# Output of a DFT surrogate for real and hypothetical materials

We ran ML-r2SCAN+rVV10 on monolayer antimonene on Ru(11-20) and found that its rigid work of separation is 4.7 J/m2.
When the ordered Sn0.75Ge0.25Se (110) surface in Pmc21 is calculated with ML-r2SCAN, the ionization energy is 4.9 eV.
When a-Ge38Se39Te23 is calculated with ML-r2SCAN+rVV10 (remark: a learned potential made the glass), the mass density ρm is 4.8 g/cm³.
We ran ML-r2SCAN+rVV10 with HSE06 band edges on monolayer α-In2Se3 (octahedral In down) on V(110) (remark: this method failed a lab check) and found that its Schottky barrier Φn is 0.4 eV.